Machine-learning estimates, not calculations

cubic yttrium(III) oxide (#206), Li–Ca defect pair (Li_Y–Ca_Y)
functional: ML-predicted DFT-HSE06
remark: shallow levels aren't counted
(-/2-) thermodynamic transition level below the conduction band edge: 3.98 eV

boron monoarsenide (#216), migration of the Ca_B–Va_B pair, zinc-blende, 4- charge state
functional: estimated DFT-r2SCAN
migration barrier: 3.86 eV

3C-carborundum (#216), Na–Te defect pair (Na_i–Te_C)
functional: ML-predicted DFT-HSE06
binding energy of the complex (neutral pair from neutral constituents, positive if bound): -0.34 eV

Al2O3 (R-3c), Cu migration by the interstitial mechanism, corundum, charge 0
functional: surrogate DFT-HSE06
migration barrier: 1.44 eV

copper, migration of the Cd_Cu–Va_Cu pair
functional: ML-predicted DFT-r2SCAN
migration barrier: 0.85 eV

α-quartz silicon dioxide, Cu–vacancy defect pair (Cu_i–Va_Si)
functional: ML-DFT-HSE06
binding energy of the complex (Fermi energy at mid-gap, positive if bound): 4.48 eV

bixbyite indium sesquioxide (#206), S–Ni defect pair (S_O–Ni_In)
functional: estimated DFT-HSE06
binding energy of the complex (neutral pair from neutral constituents, positive if bound): 1.21 eV

magnesia, interstitial Ti diffusion, 1+ charge state
functional: estimated DFT-r2SCAN
migration barrier: 0.91 eV